Surrogate-model predictions

compound  theory  remark  work of separation [J/m²]
Ru(10-11) (P63/mmc)/Mo3Si(110) (Pm-3n) stack  ML-predicted r²SCAN+rVV10  -  5.4
LaMg(110) (Pm-3m)/Rh2P(110) (Fm-3m) stack  ML-predicted r²SCAN+rVV10  -  3.6
Pm-3m SrTl(110) on Pm-3m BaZrO3(110)  ML-predicted r²SCAN+rVV10  this method failed a lab check: work of separation  1.4
I4/mmm Ca4As2O(001) on I4/mmm Na2HgO2(001)  ML-predicted r²SCAN+rVV10  -  0.9
CdS(10-10) (P63mc)/LaBr3(10-10) (P63/m) stack  ML-predicted r²SCAN+rVV10  -  0.3
P63/mmc Co(0001) on Cmc21 Rb2S3(110)  ML-predicted r²SCAN+rVV10  this method failed a lab check: work of separation  1
NdPt2(110) (Fd-3m)/InGaP2(112) (P-4m2) [zincblende (110)] stack  ML-predicted r²SCAN+rVV10  this method failed a lab check: work of separation  2.2
AlAs(110) (F-43m)/Si(100) (Fd-3m) stack  ML-predicted r²SCAN+rVV10  -  1.9
I4/mcm Pt3Ge(101) on P42/mnm MgF2(101)  ML-predicted r²SCAN+rVV10  this method failed a lab check: work of separation  0.6
Nb2C(100) (Pnma)/BeSe(100) (F-43m) stack  ML-predicted r²SCAN+rVV10  this method failed a lab check: work of separation  2.7
NiPS3(001) (C2/m)/Ba3V2O8(0001) (R-3m) stack  ML-predicted r²SCAN+rVV10  -  0.4
TiAl3(101) (I4/mmm)/Bi2MgO6(100) (P42/mnm) stack  ML-predicted r²SCAN+rVV10  this method failed a lab check: work of separation  5.6
Fm-3m ZrN(100) on I4/mcm Fe2B(211)  ML-predicted r²SCAN+rVV10  -  2.8
YMg(110) (Pm-3m)/V(110) (Im-3m) stack  ML-predicted r²SCAN+rVV10  -  3
Zr5Si3(10-10) (P63/mcm)/SiTe2(0001) (P-3m1) stack  ML-predicted r²SCAN+rVV10  -  2.8
ZnSb2O6(100) (P42/mnm)/Mg2SiO4(100) (Pnma) stack  ML-predicted r²SCAN+rVV10  -  1.8
YPt3(100) (Pm-3m)/HfB2(10-11) (P6/mmm) stack  ML-predicted r²SCAN+rVV10  -  4.6
I-42d CdSnAs2(110) on Pnma Ca2Si(011)  ML-predicted r²SCAN+rVV10  -  1.4
BaMgF4(010) (Cmc21)/BeSe(110) (F-43m) stack  ML-predicted r²SCAN+rVV10  -  0.4
Co(0001) (P63/mmc)/ZrSi2(021) (Cmcm) stack  ML-predicted r²SCAN+rVV10  -  3.5
Mo3B2(110) (P4/mbm)/Nb3B2(110) (P4/mbm) stack  ML-predicted r²SCAN+rVV10  -  7.5
P6/mmm VB2(10-12) on I4/mcm CuAl2(101)  ML-predicted r²SCAN+rVV10  -  3.2
Cu(001) bonded to TaC(110)  ML-predicted r²SCAN+rVV10  this method has passed no lab check, and failed one on pairs that react  3.7
P-3m1 TiS2(0001) on Pm-3m Mg3NF3(100)  ML-predicted r²SCAN+rVV10  -  0.6